Machine-learning estimates:

[ML-DFT (r2SCAN)] LaSnO3 in Ama2, at 300 K: anharmonic linewidth/frequency (heat-capacity-weighted, %) = 3.61
[ML-DFT (r2SCAN)] triclinic AcIn2Bi3Br2O8 in P-1, 300 K: anharmonic linewidth/frequency (heat-capacity-weighted, %) = 3.74
[ML-DFT (r2SCAN)] tetragonal SrWS4 in I41/a, 300 K: anharmonic linewidth/frequency (heat-capacity-weighted, %) = 2.43
[ML-r2SCAN+rVV10] trigonal TiAt2 in P-3m1, 300 K: anharmonic linewidth/frequency (heat-capacity-weighted, %) = 1.38
[ML-DFT (r2SCAN)] Ba6Mg7F26 in Immm, at 300 K: anharmonic linewidth/frequency (heat-capacity-weighted, %) = 6.43
[ML-r2SCAN+rVV10] BiGaGeSe4 in I-4, at 300 K: anharmonic linewidth/frequency (heat-capacity-weighted, %) = 2.58
[ML-DFT (r2SCAN)] C6H6N4O8 in P-1, at 300 K: anharmonic linewidth/frequency (heat-capacity-weighted, %) = 5.82
[ML-DFT (r2SCAN)] triclinic Rb2Li2SiO4 in P-1, 300 K: anharmonic linewidth/frequency (heat-capacity-weighted, %) = 4.10
[ML-r2SCAN+rVV10] cubic Al2TlAsP2 in F-43m, 300 K: anharmonic linewidth/frequency (heat-capacity-weighted, %) = 0.72
[ML-DFT (r2SCAN)] tetragonal CdZnSiTe4 in I-4, 300 K: anharmonic linewidth/frequency (heat-capacity-weighted, %) = 1.20
[ML-DFT (r2SCAN)] hexagonal MgBeO2 in P63mc, 300 K: anharmonic linewidth/frequency (heat-capacity-weighted, %) = 0.77
[ML-r2SCAN+rVV10] monoclinic ordered As2Te1.5Se1.5 in Cm, 300 K: anharmonic linewidth/frequency (heat-capacity-weighted, %) = 4.75
[ML-r2SCAN+U] BaMn3(As2O7)2 in P21/c, at 300 K: anharmonic linewidth/frequency (heat-capacity-weighted, %) = 2.75
[ML-r2SCAN+rVV10] rhombohedral CsLaTeS in R3m, 300 K: anharmonic linewidth/frequency (heat-capacity-weighted, %) = 1.93
[ML-r2SCAN+U] triclinic MnNbO4 in P-1, 300 K: anharmonic linewidth/frequency (heat-capacity-weighted, %) = 1.84
[ML-DFT (r2SCAN)] orthorhombic ZnPtO2 in Pmna, 300 K: anharmonic linewidth/frequency (heat-capacity-weighted, %) = 1.06
[ML-DFT (r2SCAN)] tetragonal AlIn4Ge2N9 in I-4, 300 K: anharmonic linewidth/frequency (heat-capacity-weighted, %) = 0.85
[ML-r2SCAN+rVV10] monoclinic ordered Bi2Te1.5S1.5 in Cm, 300 K: anharmonic linewidth/frequency (heat-capacity-weighted, %) = 3.72
[ML-r2SCAN+U] tetragonal Cu2CoGeO5 in P4/mnc, 300 K: anharmonic linewidth/frequency (heat-capacity-weighted, %) = 2.52
[ML-r2SCAN+rVV10] rhombohedral ordered Al2Te1.5Se1.5 in R3m, 300 K: anharmonic linewidth/frequency (heat-capacity-weighted, %) = 0.94
[ML-r2SCAN+rVV10] rhombohedral BaMnTe2 in R-3m, 300 K: anharmonic linewidth/frequency (heat-capacity-weighted, %) = 5.06
[ML-DFT (r2SCAN)] Sr3MoN4 in Pbca, at 300 K: anharmonic linewidth/frequency (heat-capacity-weighted, %) = 2.56
[ML-r2SCAN+rVV10] ZnGaSiB2Sb5 in P21, at 300 K: anharmonic linewidth/frequency (heat-capacity-weighted, %) = 0.43
[ML-DFT (r2SCAN)] triclinic Ba3Ge2B6O16 in P-1, 300 K: anharmonic linewidth/frequency (heat-capacity-weighted, %) = 2.31